Task: estimate the ML-DFT (r2SCAN) result for Li2Nd2Ge3 (Cmcm).
Answer: ħω_p 1.83 eV